Ca impurity in Al at T = 450 K
functional: ML-r2SCAN meta-GGA
free energy of segregation to grain boundaries: -1.12 eV

Br impurity in Rh at T = 600 K
functional: ML-r2SCAN meta-GGA
free energy of segregation to grain boundaries: -1.40 eV

Bi impurity in Cu at T = 450 K
functional: ML-r2SCAN meta-GGA
free energy of segregation to grain boundaries: -1.05 eV

Hg impurity in Al at T = 700 K
functional: ML-r2SCAN meta-GGA
free energy of segregation to grain boundaries: -0.42 eV

Zr impurity in Pt at T = 450 K
functional: ML-r2SCAN meta-GGA
free energy of segregation to grain boundaries: -0.23 eV

Zn impurity in Mo at T = 700 K
functional: ML-r2SCAN meta-GGA
free energy of segregation to grain boundaries: -0.54 eV

Se in Ir at 550 K
functional: ML-r2SCAN meta-GGA
free energy of segregation to grain boundaries: -1.42 eV

Sn impurity in Al at T = 700 K
functional: ML-r2SCAN meta-GGA
free energy of segregation to grain boundaries: -0.66 eV

Pd in hcp Co at 850 K
functional: ML-r2SCAN meta-GGA
free energy of segregation to grain boundaries: -0.26 eV

Tc impurity in Cu at T = 400 K
functional: ML-r2SCAN meta-GGA
free energy of segregation to grain boundaries: -0.31 eV

Bi impurity in Ni at T = 450 K
functional: ML-r2SCAN meta-GGA
free energy of segregation to grain boundaries: -1.16 eV

B impurity in Au at T = 600 K
functional: ML-r2SCAN meta-GGA
free energy of segregation to grain boundaries: -0.24 eV

As impurity in Ti at T = 550 K
functional: ML-r2SCAN meta-GGA
free energy of segregation to grain boundaries: -0.47 eV

Pt impurity in Rh at T = 800 K
functional: ML-r2SCAN meta-GGA
free energy of segregation to grain boundaries: -0.22 eV

Hg in hcp Co at 600 K
functional: ML-r2SCAN meta-GGA
free energy of segregation to grain boundaries: -0.63 eV

Hf impurity in W at T = 800 K
functional: ML-r2SCAN meta-GGA
free energy of segregation to grain boundaries: -0.63 eV

Te impurity in Cu at T = 500 K
functional: ML-r2SCAN meta-GGA
free energy of segregation to grain boundaries: -0.96 eV

La impurity in Ag at T = 650 K
functional: ML-r2SCAN meta-GGA
free energy of segregation to grain boundaries: -0.92 eV

S impurity in Pt at T = 750 K
functional: ML-r2SCAN meta-GGA
free energy of segregation to grain boundaries: -1.17 eV

Sb in Ir at 550 K
functional: ML-r2SCAN meta-GGA
free energy of segregation to grain boundaries: -1.06 eV

Mn impurity in Mo at T = 650 K
functional: ML-r2SCAN meta-GGA
free energy of segregation to grain boundaries: -0.39 eV

N in Cu at 450 K
functional: ML-r2SCAN meta-GGA
free energy of segregation to grain boundaries: -0.66 eV

Pd in hcp Co at 550 K
functional: ML-r2SCAN meta-GGA
free energy of segregation to grain boundaries: -0.26 eV

Sc impurity in Au at T = 650 K
functional: ML-r2SCAN meta-GGA
free energy of segregation to grain boundaries: -0.15 eV